These calculated values have been blurred a little, so none is exact

Q: What does approximate HSE06 give for a Mg atom occupying a Zn site paired with a S atom occupying an O site in wurtzite ZnO (remark: the host may rearrange around S_O(+2))?
A: The binding energy of the +2 complex is -0.24 eV.